Estimates, from a fitted model

Columns: ML-estimated modulus of elasticity [GPa]; ML-estimated average volume per atom [Å^3]; ML-estimated characteristic Debye temperature [K]; ML-estimated linear thermal expansion coefficient [10⁻⁶ K⁻¹]
Y15Al44Co52, 202 14.32 499 11
GaFeCo, 171 12.12 381 14
cubic CrN0.9312C0.0388 [Fm-3m, No. 225], 448 8.50 765 9
Ti3Al0.99Ga0.11C1.8, 288 12.99 725 9
C4PbO9, 45.3 12.26 293 20
Mn2GeH4O6, 92 9.58 481 12
Pr0.2Ce0.8, 35.5 33.8 136 7.3
Zn0.5Mg0.5NiPtO4, 170 10.74 408 9